Estimates, from a fitted model

compound | ML-estimated a-axis lattice constant [nm]
Cr₀.₆Mn₀.₄₈H₀.₁₂Ti₀.₆Co₀.₆Ni₀.₆O₄ [Fd3̄m, No. 227] | 0.86
Na2Co2S3O12 [P213] | 0.83
CsBaBr₃ (cesium barium bromide) [Pm3̄m, No. 221] | 0.515
CaCu₃Ge (calcium copper germanide) [P4/nmm, No. 129] | 0.517
Ba₃CoInO₆ (barium cobalt indium oxide) [R3̄c, No. 167] | 0.94
Sr3Nb2NiO9 [P-3m1] | 0.539
Sb2.5As1.5 [R-3m] | 0.418
LaZrHg [I4/mmm] | 0.433
Sr3Tm2B6Se15 [Ia-3] | 1.13
Ni-Co-Lu-Sn compound NiCoLuSn [Fm3̄m, No. 225] | 0.68
Y₅Co₂C (yttrium cobalt carbide) [I4/mcm, No. 140] | 0.89
Ir0.88Mo0.12 [Fm-3m] | 0.618
TiFeCoSi [F-43m] | 0.584
Ga₄Gd₈H₁₁ (gallium gadolinium hydride) [P4̄2m, No. 111] | 0.478
CsH₄Pd₂GaO₃F₂ [R3, No. 146] | 0.81
K4Co6Te3O24 [R-3c] | 0.67
Pr-Sn compound Pr₂Sn [I4/mmm, No. 139] | 0.484
CsNbO₂ (cesium niobium oxide) [P6₃/mmc, No. 194] | 0.369
LiLa(MoS4)2 [I41/a] | 0.79
H₄PbN₃BrO₂ [P4₁2₁2, No. 92] | 0.79
Al₃CoFeTe (aluminum cobalt iron telluride) [Pm3̄m, No. 221] | 0.567
Eu₁.₇₇Bi₀.₂₃O₃ (europium bismuth oxide) [P3̄m1, No. 164] | 0.79
TlZn₂PrSr₂O₇ [P4/mmm, No. 123] | 0.408
BaFe₂As₁.₅P₀.₅ [I4/mmm, No. 139] | 0.395